Q: What does ML-DFT-r2SCAN give for Mn₃NPo₂ in #194?
A: The mass per unit volume is 7.60 g/cm3.

Q: What does ML-DFT-r2SCAN give for the Ir-Cd-In compound IrCdIn in #47?
A: The mass per unit volume is 10.9 g/cm3.